Zr<sub>7</sub>Ti<sub>2</sub>Zn<sub>3</sub>C<sub>6</sub> (211) in P-43m by ML-DFT-r2SCAN => adsorption energy of CO by r2SCAN -3.15 eV
Mn on an amorphous ZrO<sub>2</sub> substrate, with 2 O/nm² at the interface by ML-DFT-r2SCAN (remark: a learned potential made the glass; this method failed a lab check) => effective work function 4.24 eV
amorphous TiGeAsSb (atomic ratio Ti:Ge:As:Sb = 46:23:23:8) by ML-r²SCAN with HSE06's shift (remark: a learned potential made the glass; this method failed a lab check) => estimated Tauc gap 2.19 eV
TaFe<sub>3</sub> (100) in Pmmn by ML-RPBE => adsorption energy of CH3 by RPBE 0.27 eV
CaMg<sub>2</sub>As<sub>2</sub> (0001) in P-3m1 by ML-r²SCAN+rVV10 => surface energy 0.81 J/m²
junction between InAsP (50% P) and MgS<sub>0.5</sub>Se<sub>0.375</sub>Te<sub>0.125</sub>, pseudomorphic on InP(001) by ML-HSE06+SOC (remark: this method failed a lab check) => electron barrier from the first layer into the second 1.07 eV
a-SiO<sub>2</sub>/a-HfO<sub>2</sub> (oxide layer: 75% Na + 25% Ba) by ML-DFT-r2SCAN (remark: a learned potential made the glass; this method failed a lab check; the HfO2 is largely crystalline) => threshold shift -1.575 V
Sc<sub>3</sub>AcO<sub>6</sub> in Cmc2<sub>1</sub> by ML-DFT-r2SCAN => hole mass 2.44 m_e
cubic Co<sub>2</sub>MnAl(100) on top of rhombohedral KNdTe<sub>2</sub>(10-14) by ML-r²SCAN+rVV10 (remark: this method failed a lab check) => work of separation 1.41 J/m²
Ca5Ru3Al2 in I213 by ML-DFT-r2SCAN => resistivity at 300 K 67 μΩ cm
InTi on an amorphous Al<sub>2</sub>O<sub>3</sub> substrate by ML-DFT-r2SCAN (remark: a learned potential made the glass; this method failed a lab check) => effective work function 3.98 eV
Re(0001)/BeO(10−10) interface by ML-r²SCAN+rVV10 (remark: this method failed a lab check) => work of separation 0.88 J/m²